Formula & Space group & Theory & Predicted E_gap [eV] \\
\hline
RbBiCuCl6 & C2 & ML-DFT-HSE06 & 2.71 \\